In place of calculations or measurements, all entries below give a machine-learned model's estimate of what the named method would yield. Some random noise has been added.

At the ML-estimated r2SCAN+rVV10 level, the relaxed adhesion energy (work per area to split the interface, minimized over which surface keeps the impurity) for TiAl(101) on PtCoO$_{2}$(01-12) (delafossite structure) with 1.2e15 atoms/cm² of sulfur where the two meet (remark: this method has passed no lab check, and failed one on pairs that react) is 0.9 J/m².
For the Pd(111)/MoO$_{2}$(-101) (tugarinovite structure) stack with 12.3 atoms of chlorine per square nanometre between the layers (remark: not checked against measurements), ML-estimated DFT (r2SCAN) gives the work of separation after relaxation as about 1.06 J/m².
In ML-estimated DFT (r2SCAN), the relaxed work of adhesion associated with a film of Cu(111) on B-terminated MgB$_{2}$(10-14) (aluminium diboride structure) with nitrogen impurities at 1.2e15 cm⁻² at the interface (remark: not checked against measurements) is 0.6 J/m².
This section concerns the Mo(110)/SrO-terminated SrTiO$_{3}$(001) (cubic perovskite structure) interface with 8.2 atoms/nm² of sulfur (remark: this method failed a lab check: a work of adhesion's change between two substrates), whose interfacial work of separation (both surfaces relaxed, impurity retained by the one that binds it more strongly) in ML-estimated r2SCAN+rVV10 is about 0.7 J/m².
The value we adopt for the ML-estimated DFT (r2SCAN) work of adhesion (energy per area to part the interface into relaxed surfaces, leaving the impurity where the energy is lower) of Ag(001) on Nb$_{2}$O$_{5}$(111) (B-type pentoxide structure) with 6.0 atoms of zirconium per square nanometre where the two meet (remark: not checked against measurements) is 0.96 J/m².
For a system consisting of the Al$_{3}$Sc(111)/TiSi$_{2}$(111) (C49 structure) junction incorporating 2.9e14 carbon atoms per square centimetre (remark: this method has passed no lab check, and failed one on pairs that react), the ML-estimated r2SCAN+rVV10 impurity-modified work of separation is 2.4 J/m².
ML-estimated DFT (r2SCAN) | the In(101)/La-terminated La$_{2}$SiO$_{5}$(010) (X1 oxyorthosilicate structure) interface with chlorine at an areal density of 6.5 nm^-2 (remark: not checked against measurements) | relaxed work of separation (cost per unit area of detaching the film, with the impurity on the more favourable face) | about 0.9 J/m²
Method: ML-estimated r2SCAN+rVV10; property: interfacial work of separation (both surfaces relaxed, impurity retained by the one that binds it more strongly); structure: CaO(110) (rock salt structure) coated with Mo(110), with chlorine at 2/3 monolayer coverage at the boundary (remark: this method failed a lab check: a work of adhesion's change between two substrates); value: 0.8 J/m².
Note that the ML-estimated r2SCAN+rVV10 work of separation after relaxation for Au(111) in contact with BaSO$_{4}$(100) (baryte structure) across an interface containing 6.9e14 atoms/cm² of sulfur (remark: this method failed a lab check: a work of adhesion's change between two substrates) is about 0.3 J/m².
For the relaxed work of adhesion for the interface between Zn(0001) and B-terminated W$_{2}$B(001) (CuAl2 structure) containing 1.1e15 fluorine atoms per square centimetre (remark: this method has passed no lab check, and failed one on pairs that react), the ML-estimated r2SCAN+rVV10 value is 0.7 J/m².
In the case of Ag(001)/Al-terminated Ti$_{2}$AlN(0001) (211 MAX structure) with 2.2 atoms of silicon per square nanometre between film and substrate (remark: not checked against measurements), the relaxed adhesion energy (work per area to split the interface, minimized over which surface keeps the impurity) from ML-estimated DFT (r2SCAN) is about 1.85 J/m².
ML-estimated r2SCAN+rVV10 | the interface between Pt(001) and PdCoO$_{2}$(01-12) (delafossite structure) containing 5.8 atoms/nm² of aluminum (remark: this method has passed no lab check, and failed one on pairs that react) | relaxed work of separation (cost per unit area of detaching the film, with the impurity on the more favourable face) | 2.8 J/m²
Q: What is the ML-estimated DFT (r2SCAN) relaxed film-substrate work of separation for an interface holding chromium at 9.3 atoms per nm² between Cu(111) and Nb-terminated NbB$_{2}$(0001) (aluminium diboride structure) (remark: not checked against measurements)? A: 2.8 J/m².
The relaxed separation work (lower of the values for leaving the impurity on the film or on the substrate) for the Au(001)-on-NiSi(011) (MnP structure) interface carrying 6.0 atoms of fluorine per square nanometre (remark: not checked against measurements), according to ML-estimated DFT (r2SCAN), is 0.4 J/m².
What does ML-estimated DFT (r2SCAN) give for the work of separation of Cu(111) on Ta$_{3}$N$_{5}$(011) (pseudobrookite structure) with 8.9e14 atoms/cm² of chlorine where the two meet (remark: not checked against measurements)? 0.2 J/m².
In the case of the Nb(110)/CaF$_{2}$(111) (fluorite structure) boundary decorated with 1.3e15 hydrogen atoms per square centimetre (remark: this method failed a lab check: a work of adhesion's change between two substrates), the relaxed work of adhesion from ML-estimated r2SCAN+rVV10 is about 0.4 J/m².
